Estimates, from a fitted model

# ML-estimated static dielectric constant; ML-estimated bandgap [eV]; ML-estimated Debye temperature θ_D [K]; ML-estimated bulk modulus K [GPa]; ML-estimated formation enthalpy [eV per atom]
Ba2ZrTi6Sn2O20: 39.6 3.3 470 130 -3.11
CaCo(PtO3)2: 11.9 1.5 370 180 -1.41
HoLi3O12Se3: 8.0 5.0 350 52 -1.72
Sr0.76HfZn0.24O3: 25.1 5.5 450 160 -3.53
SmGeTaO6 (Pnma): 24.5 4.2 450 150 -2.99
La1.78Y0.22O3 (Ia-3): 15.7 5.1 360 120 -3.76
Lu2Ge6H16C4N4O15 (P-1): 6.7 4.6 340 40 -1.26
Ni2PbO4: 12.6 1.4 350 160 -1.16
Ba3Be2O5: 15.4 5.3 350 90 -3.03
NaNbS3: 23.2 1.4 260 42 -1.14
K5SiO4(OH): 8.0 4.8 320 38 -2.12
ZrFe3Cl10: 6.0 3.0 200 17 -1.44
Ba3Ta2P4O18 (P-1): 10.4 4.7 330 58 -3.03
Ca0.96Co0.92Eu0.04Si1.92Al0.16O6: 8.4 3.8 600 120 -2.96
K0.92Rb0.08I: 4.98 5.9 130 12 -1.70
K6Hg3I2O13: 9.7 2.6 230 47 -1.12
Tb3DyWO9: 20.1 3.6 400 160 -3.47
Fe(AsO3)2 (P-31m): 11.0 2.4 540 150 -1.51
Al2Cu3Se6S18: 7.5 1.8 220 20 -0.27
Ba1.84Ca0.16TbNbCe0.018O6.04: 41.5 3.7 420 140 -3.41
Ca0.93La1.07RhO4: 17.3 1.9 420 140 -2.71
NdBa2TaO6: 38.9 4.4 360 140 -3.42
Zn2Au2O5: 11.2 2.2 310 140 -0.81
PrGaTeO6: 13.0 4.3 450 140 -2.32